# Machine-learning estimates for known or invented materials (not first-principles results)

compound & symmetry & case & method & remark & result \\
\hline
Nd2Si2O7 & P-1, #2 & Zr-on-Nd substitution (Zr(Nd)), in the growth limit that most favours this defect & ML-r²SCAN with HSE06 band edges & further charges may be stable & E_form (EF at midgap) 0.27 eV \\
Na2Se & Fm-3m & B on Se's site, in the growth that favours it most & ML-r²SCAN+rVV10 with HSE06 band edges & further charges may be stable & E_form (EF at midgap) 3.21 eV \\
B2Se3 & Cc, #9 & Se-on-B antisite (Se(B)), in the growth limit that most favours this defect & ML-r²SCAN with HSE06 band edges & further charges may be stable & E_form (EF at midgap) 2.53 eV \\
Cs2Be3Zn9Hg3Se16 & Fdd2, #43 & Co-on-Zn substitution (Co(Zn)), in the growth limit that most favours this defect & ML-r²SCAN with HSE06 band edges & further charges may be stable & E_form (EF at midgap) 0.13 eV \\
K8OsTa7O23N & P4mm & O vacancy, in the growth that favours it most & ML-r²SCAN with HSE06 band edges & further charges may be stable & E_form (EF at midgap) 0.54 eV \\
In2GeSe & I-42d & Br on Se's site, in the growth that favours it most & ML-r²SCAN+rVV10 with HSE06 band edges & further charges may be stable & E_form (EF at midgap) 0.05 eV \\
SnS2 & P63mc & N on S's site, in the growth that favours it most & ML-r²SCAN+rVV10 with HSE06 band edges & further charges may be stable & E_form (EF at midgap) 3.15 eV \\
Cs3BAsP & Cc, #9 & interstitial Ni (Ni(i)) & an ML model of the study of a defect (r²SCAN+rVV10, against HSE06's band edges) & further charges may be stable & E_f(defect) at EF = (EV + EC)/2 for the most favorable chemical potentials 1.92 eV \\
polar orthorhombic ZrO2 & - & interstitial Co (Co(i)) & an ML model of the study of a defect (r²SCAN, against HSE06's band edges) & further charges may be stable & E_f(defect) at EF = (EV + EC)/2 for the most favorable chemical potentials 2.77 eV \\
Ag2TiO3 & Cmc21 & interstitial O, in the growth that favours it most & ML-r²SCAN with HSE06 band edges & further charges may be stable & E_form (EF at midgap) 1.53 eV \\
Sr3CaTe4 & Pm-3m, #221 & interstitial Ca (Ca(i)) & an ML model of the study of a defect (r²SCAN, against HSE06's band edges, with one trapped carrier's self-interaction removed) & further charges may be stable & E_f(defect) at EF = (EV + EC)/2 for the most favorable chemical potentials 0.87 eV \\
K5AuP2 & P63/mmc, #194 & Er-on-Au substitution (Er(Au)), in the growth limit that most favours this defect & ML-r²SCAN+rVV10 with HSE06 band edges & further charges may be stable & E_form (EF at midgap) 3.14 eV \\
AgVO3·H2O & Pnma, #62 & N-on-O substitution (N(O)), in the growth limit that most favours this defect & ML-r²SCAN+rVV10 with HSE06 band edges & further charges may be stable & E_form (EF at midgap) 3.55 eV \\
PrAg3Se3 & P-31m, #162 & Se vacancy defect (Vac(Se)), in the growth limit that most favours this defect & ML-r²SCAN+rVV10 with HSE06 band edges & further charges may be stable & E_form (EF at midgap) 2.10 eV \\
Mn3FeS4 & Pmn21 & Fe on S's site, in the growth that favours it most & ML-r²SCAN with HSE06 band edges & further charges may be stable & E_form (EF at midgap) 3.33 eV \\
AlSiSe & R-3m, #166 & interstitial Au (Au(i)) & an ML model of the study of a defect (r²SCAN+rVV10, against HSE06's band edges) & further charges may be stable & E_f(defect) at EF = (EV + EC)/2 for the most favorable chemical potentials 1.55 eV \\